tetragonal CoNiS2 (P4_2/mmc) by ML-DFT (PBEsol) → bulk modulus 92 GPa